Estimates, from a fitted model

Table. ML-estimated rigidity [GPa].
RuSi$_{2}$ = 114
Pr$_{0.98}$La$_{0.02}$ = 14.4
As$_{2}$OSi$_{2}$ = 23.8
Ga$_{2}$La$_{3}$ = 21.9
BaSb2I12 = 5.8
C$_{2}$NiTi$_{3}$ = 101
S$_{5}$Ta$_{2}$ = 28.5
Na0.968Ca0.032Ga0.968Zn0.032Si2O6 = 71
Ba0.92Ni4Sb9.59Sn2.41 = 41.5
GeO = 32.5
Mn$_{2}$S$_{7}$ = 26.9
O$_{4}$SbSc = 100
Mn$_{2.43}$Co$_{0.047}$Fe$_{0.423}$Ca$_{0.12}$Al$_{1.98}$Si$_{3}$O$_{12}$ = 96
Na3InF6 = 21.9
Cr$_{2}$In$_{18}$Si$_{3}$ = 20.0
CaCo$_{1.469}$Ni$_{0.3715}$Ir$_{0.0196}$As$_{2}$ = 43.3
Cl$_{3}$MoO$_{6}$Sc$_{3}$ = 26.9
NiPt$_{2}$ = 85
Fe$_{0.93}$Cu$_{0.07}$ = 70
Ba0.42Ni4Sb8.7Sn3.3 = 43.0
F$_{6}$PdRb$_{4}$ = 13.7
Cu$_{2}$Ga$_{0.02}$Ge$_{0.98}$S$_{3}$ = 30.0
Dy$_{2}$Ta [Fd$\bar{3}$m] = 28.4
Ti3InCTe = 70
CaP = 33.6
Mg0.25Zn0.75F2 = 40.8
FeNbO$_{7}$Sm$_{2}$ = 75
CoFeMo = 96
Ba$_{0.42}$Ni$_{4}$Sb$_{8.97}$Sn$_{3.03}$ = 42.6
CrPbNi = 33.3
Pd$_{0.2}$Pb$_{0.8}$ = 14.8
HfTa$_{2}$ = 44.4